Machine-learning estimates, not calculations

{"compound": "alpha-aluminium oxide", "space_group": "R-3c", "system": "Ba_Al–N_O", "method": "surrogate HSE06", "remark": "shallow levels aren't counted", "(0/+2) transition level above the valence band [eV]": 2.03}
{"compound": "o-hafnium dioxide", "space_group": "Pca21", "system": "Li_Hf–Vac_Hf", "method": "surrogate HSE06", "remark": "shallow levels aren't counted", "(-2/-1) double acceptor level above the valence band [eV]": 1.77}
{"compound": "4H-SiC", "space_group": "P63mc", "system": "Mg on Si's site next to Mn on Si's site", "method": "surrogate HSE06", "remark": "shallow levels aren't counted", "(0/+1) donor level above the valence band [eV]": 0.34}